Estimates for ideal, clean interfaces

At the estimated r2SCAN+rVV10 level, B2 TiRe (100) on a L-Mg2NF (001) substrate (remark: this method failed a lab check: work of separation) shows a work of separation of 2.12 J/m².
According to estimated r2SCAN+rVV10, cubic YPt3 (110) on a perovskite praseodymium scandate (001) substrate (remark: this method failed a lab check: work of separation) has a work of separation of 2.34 J/m².
According to estimated r2SCAN+rVV10, hexagonal tungsten carbide (10-11) on a cubic scandium monosulfide (100) substrate has a work of separation of 2.79 J/m².
At the estimated r2SCAN+rVV10 level, C15 PrMg2 (110) on a delafossite PtCoO2 (01-12) substrate shows a work of separation of 3.31 J/m².
At the estimated r2SCAN+rVV10 level, I4/mcm Fe2B(211) on P3121 GeO2(10-10) (remark: this method failed a lab check: work of separation) shows a work of separation of 2.65 J/m².
According to estimated r2SCAN+rVV10, rhombohedral Bi4Se3 (0001) on a CsCl-type HoHg (100) substrate has a work of separation of 2.82 J/m².
According to estimated r2SCAN+rVV10, R-3m PtCoO2(01-12) on P-62m SrAs(10-10) (remark: this method failed a lab check: work of separation) has a work of separation of 1.95 J/m².
At the estimated r2SCAN+rVV10 level, α-V2C (010) on a cubic gallium nitride (110) substrate (remark: this method failed a lab check: work of separation) shows a work of separation of 3.52 J/m².
According to estimated r2SCAN+rVV10, Pa-3 PdSb2(111) on F-43m AgI(111)B (remark: this method failed a lab check: work of separation) has a work of separation of 1.16 J/m².
According to estimated r2SCAN+rVV10, tetragonal FeNi (101) on an orthorhombic osmium diphosphide (001) substrate (remark: this method failed a lab check: work of separation) has a work of separation of 3.51 J/m².
According to estimated r2SCAN+rVV10, cubic cobalt disilicide (110) on a cubic TaIr3 (100) substrate has a work of separation of 5.02 J/m².
At the estimated r2SCAN+rVV10 level, bcc potassium (100) on an orthorhombic zirconium digermanide (021) substrate shows a work of separation of 1.05 J/m².
At the estimated r2SCAN+rVV10 level, P2/c InTaO4(110) on I-42m Zr3GeO8(001) shows a work of separation of 1.39 J/m².
According to estimated r2SCAN+rVV10, orthorhombic zirconium pentatelluride (010) on a tetragonal VNi3 (101) substrate has a work of separation of 2.24 J/m².
According to estimated r2SCAN+rVV10, R-3m PtCoO2(11-20) on P63/mmc Re(10-10) has a work of separation of 3.45 J/m².
According to estimated r2SCAN+rVV10, CsCl-type TmTl (100) on a monoclinic niobium ditelluride (10-1) substrate has a work of separation of 1.99 J/m².
At the estimated r2SCAN+rVV10 level, rhombohedral boron subphosphide (0001) on a hexagonal tungsten diselenide (0001) substrate shows a work of separation of 0.78 J/m².
At the estimated r2SCAN+rVV10 level, Pm-3m SrTl(110) on Cmc21 Ag2GeS3(110) (remark: this method failed a lab check: work of separation) shows a work of separation of 1.54 J/m².
At the estimated r2SCAN+rVV10 level, bcc tungsten (110) on a monoclinic zinc tungstate (010) substrate (remark: this method failed a lab check: work of separation) shows a work of separation of 1.68 J/m².
At the estimated r2SCAN+rVV10 level, a tin (100) coating on calcium titanate (001) (remark: this method failed a lab check: a work of adhesion's change between two substrates) shows a work of separation of 0.55 J/m².
At the estimated r2SCAN+rVV10 level, a palladium (111) coating on gallium nitride (11−20) (remark: this method failed its lab check) shows a work of separation of 2.26 J/m².
At the estimated r2SCAN+rVV10 level, olivine-type beryllium aluminate (100) on a hexagonal lead iodide (0001) [4H polytype] substrate shows a work of separation of 0.36 J/m².
At the estimated r2SCAN+rVV10 level, bcc sodium (110) on an orthorhombic lanthanum yttrium oxide (110) substrate (remark: this method failed a lab check: work of separation) shows a work of separation of 0.63 J/m².
According to estimated r2SCAN+rVV10, cubic HfRu (100) on a cubic ZrRu (100) substrate has a work of separation of 7.02 J/m².